These calculated values have been blurred a little, so none is exact

approximate HSE06 run on wurtzite AlN, nearest-neighbour pair of a single C atom replacing N and a single Ti atom replacing Al (remark: C_N–Ti_Al(+4) may not be converged; C_N(+5) may not be converged) finished: binding energy (positive if they attract) (Fermi level at the valence band's top) = -1.44 eV